Formula; Space group; Theory; k-linear spin-splitting coefficient of the valence band [eV Å]
NaLa2H2Br4Cl; P2_1/c; ML-r²SCAN + SOC; 0.0000